Surrogate-model predictions for possibly hypothetical materials (not simulated directly).

At the ML-r2SCAN level, Li2Cd3Ta2O9 [R32] (remark: without LO-TO splitting) shows a highest Γ-point phonon frequency of 800 cm-1.
At the ML-HSE06 level, RhNi3TiS6 [Cm, no. 8] shows an estimated energy gap of 0.05 eV.
At the ML-r2SCANh level, Sn3Zn2O8 [C2/m, no. 12] shows a static ε_r of 9.7.
According to ML-r2SCAN, Pd3Y2Sc3 [P-1, no. 2] has a plasma frequency ω_p of 2.02 eV.